Approximate values from a learned model (not simulated directly)

tetragonal AgCuMgSiTe₄ in I-4, no. 82, interstitial H by an ML model of the study of a defect (r²SCAN, against HSE06's band edges) (remark: further charges may be stable) -> defect's formation energy in mid-gap, under the growth that favours it 1.59 eV
monoclinic Ba₆Na₃Be₃P₁₇ in Pm, no. 6 by ML-r²SCAN+rVV10 -> mean electron effective mass 0.83 m_e
cubic VN(100)/tetragonal Pb₂ZrTiO₆(110) [perovskite (100)] contact by ML-r²SCAN+rVV10 with HSE06 band edges (remark: this method failed a lab check) -> electron barrier 0.67 eV
Th3As in P42/n, (110) surface by ML-r²SCAN+rVV10 -> work function 3.11 eV
I4/mmm Pa(110) on Pmc21 AlInN2(010) [wurtzite (10-10)] by ML-r²SCAN+rVV10 with HSE06 band edges (remark: this method failed a lab check) -> electron barrier 0.31 eV
monoclinic PtFe₂AmO₅ in C2, no. 5 by ML-hybrid DFT (HSE06) -> estimated band gap 0.82 eV
hexagonal Tm₂Ge₉B₁₂Pb₃ in P-6m2, no. 187 by ML-DFT (r2SCAN) (remark: 4f levels left out) -> estimated band gap 0.00 eV
rhombohedral Ba₂Ta₁₅O₃₂(0001) in R-3, no. 148 by ML-DFT (r2SCAN) -> adsorption energy of F by r2SCAN -2.64 eV
monoclinic BaHgS₂ in C2/m, no. 12 by ML-DD-r²SCANH with spin-orbit coupling -> estimated band gap 3.69 eV
amorphous ZnO gate dielectric on Ge by ML-r²SCAN with hybrid band edges (remark: a learned potential made the glass; this method failed a lab check) -> electron barrier 0.04 eV
monoclinic C₈H₈As₆NiSn₂ in P2₁/c, no. 14 by ML-r²SCAN+rVV10 -> mean electron effective mass 1.35 m_e
Ta₂AlC/AlN(0001) stack by ML-DFT (r2SCAN) -> interface energy 1.35 J/m²
Cd3W on amorphous HfSiO4 by ML-DFT (r2SCAN) (remark: a learned potential made the glass; this method failed a lab check) -> effective work function 4.03 eV
crystalline Pd₃Au/amorphous ZrO₂ by ML-DFT (r2SCAN) (remark: a learned potential made the glass) -> unrelaxed work of separation 0.99 J/m²
tetragonal Nb₂V₄In₁₃Pd in P4/mmm, no. 123 by ML-DFT (r2SCAN) -> bulk modulus 87 GPa
amorphous Sn-Pb-Zn-O (cation ratio Sn:Pb:Zn = 45:31:24) by ML-DFT (r2SCAN) (remark: a learned potential made the glass) -> static dielectric constant 17.0
triclinic NbS₃ in P-1, no. 2, N substitutional on S by ML-hybrid DFT (HSE06) (remark: further charges may be stable) -> transition level above valence band (0/-1) 0.94 eV
amorphous Al₃₉Mg₄.₈O₄₂.₂N₁₄.₁ by ML-r²SCAN+rVV10 (remark: a learned potential made the glass) -> formation energy -2.68 eV/atom
tetragonal Sr₇Gd₃Zn₂O₃ in I4/mmm, no. 139 by ML-DFT (r2SCAN) -> formation energy -1.22 eV/atom
tetragonal NaIn₄PbSb₃(110) in P-42m, no. 111 by ML-r²SCAN+rVV10 -> surface energy 0.49 J/m2
TiNb3 in Pm-3m, (221) surface by ML-DFT (r2SCAN) -> work function 3.85 eV
amorphous arsenic-selenium (48 at.% As and 52 at.% Se) by an ML model of a learned potential -> density 4.26 g/cm³
CdBeS2 in Pmc21, S migration by the interstitial mechanism, path: the easiest by ML-r²SCAN on a learned potential's paths -> migration barrier 0.53 eV
triclinic C₁₄H₉CuN₆Zn in P-1, no. 2 by ML-r²SCAN+rVV10 -> formation energy 0.11 eV/atom